# ML estimates (not simulated directly)

| crystal | symmetry | method | reflectance trough wavelength [nm] |
|---|---|---|---|
| Ga6Mn6Zr | #44 | ML-r2SCAN meta-GGA | 464 |
| Sn5Ga3Cr3Nb2Mn3Hf2 | #216 | ML-r2SCAN meta-GGA | 492 |